A machine-learned model estimated all of the following values to approximate the stated functional; they are not calculations or measurements. Some random noise has been added.

For Mg on a host lattice site at the plane of contact between ErSb (rock salt) and Si(110) (remark: an idealized interface), the best-site segregation energy (interface minus semiconductor interior) expected from ML-predicted r²SCAN is -2.4 eV.
Modelling substitutional Se on the Si site located at the Si(100)/ScPt₃ boundary (remark: an idealized interface) with ML-predicted r²SCAN, one finds that the segregation energy per dopant atom is about -1.78 eV.
For the segregation energy (minimum dopant energy over interface sites minus its energy within the semiconductor) for Ni₂B (relaxed from COD 1511265) on Si(111) with Se on a host lattice site at the interface (remark: an idealized interface), the ML-predicted r²SCAN value is -1.63 eV.
Estimated segregation energy per atom (most stable interface position minus a position inside the semiconductor) for an extra W atom between lattice sites at the Ge(100) face beneath a layer of Lu₀.₈Nb₀.₂O₁.₇ (remark: an idealized interface; a learned potential made the glass) (ML-predicted r²SCAN): about -1.8 eV.
For Se on the Ge sublattice where Al meets Ge(100) (remark: an idealized interface), we find the ML-predicted r²SCAN segregation energy (final minus initial energy as the dopant leaves the semiconductor interior for the best interface site) to be about -2.3 eV.
The table lists the ML-predicted r²SCAN segregation energy for one Ti atom in an interstitial position at the boundary between Si(110) and a film of VPt₂ (remark: an idealized interface) as -2.8 eV.
Checked the ML-predicted r²SCAN segregation energy (negative when the best interface site is more stable than a site inside the semiconductor) for the ZrC (rock salt)/Ge(110) interface with Ga on a host lattice site (remark: an idealized interface) and got -0.7 eV.
[ML-predicted r²SCAN] The bulk-to-interface transfer energy (dopant energy at the best interface site minus that in the semiconductor) for substitutional Te on the Ge site sitting between the RhSi film and the Ge(100) surface (remark: an idealized interface) is -1.94 eV.
For reference, the ML-predicted r²SCAN segregation energy per atom (most stable interface position minus a position inside the semiconductor) for the ZrIr₂/Si(100) interface with Ga substituting for Si (remark: an idealized interface) is -1.0 eV.
The ML-predicted r²SCAN result for the segregation energy per dopant atom of one Zn atom in an interstitial position where PdGa₅ meets Si(110) (remark: an idealized interface) is -2.1 eV.
The table lists the ML-predicted r²SCAN dopant segregation energy (positive if the dopant prefers the semiconductor interior to every interface site) for ScIr₂ on SiGe(110) with Mg at a site normally held by Si at the interface (remark: an idealized interface) as about -1.7 eV.
Density functional theory with ML-predicted r²SCAN puts the dopant segregation energy (positive if the dopant prefers the semiconductor interior to every interface site) for an interface between GdSi₂ and Si(110) containing interstitial Zn (remark: an idealized interface) at -2.72 eV.
What does ML-predicted r²SCAN give for the segregation energy (negative when the best interface site is more stable than a site inside the semiconductor) of Co at an interstitial site where RhSn₂ (relaxed from COD 1523795) meets Si(111) (remark: an idealized interface)? -1.65 eV.
